Estimates, from a fitted model

# ML-estimated band gap E_g [electron volts]; ML-estimated shear modulus [GPa]; ML-estimated total thermal conductivity [W/m·K]; ML-estimated hardness [GPa]
CaAl0.2Cu0.8SF is 3.1 39.9 1.73 3.5
Cd0.85Cl3CsPd0.15 is 2.9 11.7 0.71 1.2
Ca2.3Cu0.7Ru2O7 is 0.45 61 3.10 10
AgPSe3 is 1.9 9.3 0.82 1.1
CrAsS4 is 1.2 19.8 3.76 2.6
Bi1.9Sb0.1Te3 is 0.17 18.7 1.31 1.0
K2BiAgCl6 is 2.7 8.1 0.422 0.67
EuIn2O4 is 2.2 62 4.20 7.9
CsSb2Te2IBr2 is 1.5 8.3 0.376 0.56
Nd4Yb3SbO12 is 3.4 64 2.21 9
Zn2Cs4Sb2O7 is 3.8 14.5 0.99 2.4
ZnH2C2O4 is 4.9 11.7 1.92 2.3
SbOBr is 3.0 15.1 1.48 1.3
trigonal PdCaTeO6 (P312) is 2.1 51 5.9 5.6
MoSe0.89S1.11 is 1.7 37.4 36.9 4.4
Gd3WI3Se6 is 1.4 16.1 0.77 1.9